# A fitted model's guesses for known or invented materials (not simulated directly)

- LaCrO4 (P21/c): ML-r²SCAN+rVV10 vibrational free energy at 50 K 66.8 meV atom⁻¹
- Pd2C (Pnnm): ML-r2SCAN meta-GGA vibrational free energy at 50 K 52.3 meV atom⁻¹
- rhombohedral BiI3 (bismuth iodide) (R-3, #148): ML-r²SCAN+rVV10 vibrational free energy at 50 K 10.1 meV atom⁻¹
- tetragonal MgMn(WO4)2 (I-4m2, #119): ML-r²SCAN+U vibrational free energy at 50 K 70.0 meV atom⁻¹
- tetragonal Al2SeTe2 (I41md, #109): ML-r²SCAN+rVV10 vibrational free energy at 50 K 32.4 meV atom⁻¹
- Ta3GaMo3Au (P-3m1): ML-r2SCAN meta-GGA vibrational free energy at 50 K 28.7 meV atom⁻¹
- CaSr6NiO8 (P4/mmm): ML-r²SCAN+U vibrational free energy at 50 K 44.5 meV atom⁻¹
- tetragonal MgMn2AsP (I4mm, #107): ML-r2SCAN meta-GGA vibrational free energy at 50 K 35.4 meV atom⁻¹
- cubic MgPtF6 (Fm-3m, #225): ML-r2SCAN meta-GGA vibrational free energy at 50 K 57.9 meV atom⁻¹
- cubic Zr3In (Pm-3n, #223): ML-r2SCAN meta-GGA vibrational free energy at 50 K 23.9 meV atom⁻¹
- monoclinic RbAlW2O8 (rubidium aluminium tungstate) (C2/c, #15): ML-r2SCAN meta-GGA vibrational free energy at 50 K 72.0 meV atom⁻¹
- SrCo2F6 (P-31m): ML-r²SCAN+U vibrational free energy at 50 K 45.1 meV atom⁻¹
- tetragonal LiFeSe2 (P-42m, #111): ML-r2SCAN meta-GGA vibrational free energy at 50 K 35.2 meV atom⁻¹
- tetragonal Ni3Pt2 (P4/mbm, #127): ML-r2SCAN meta-GGA vibrational free energy at 50 K 30.0 meV atom⁻¹
- rhombohedral GaGeSe (R-3m, #166): ML-r²SCAN+rVV10 vibrational free energy at 50 K 31.0 meV atom⁻¹
- monoclinic Cs2SI6 (C2/m, #12): ML-r²SCAN+rVV10 vibrational free energy at 50 K 11.4 meV atom⁻¹